Output of a DFT surrogate for real and hypothetical materials (not calculations):

Q: What does ML-r2SCAN+rVV10 give for PbLiTlBr₄ (Imma)?
A: The conduction-band effective mass is 0.59 mₑ.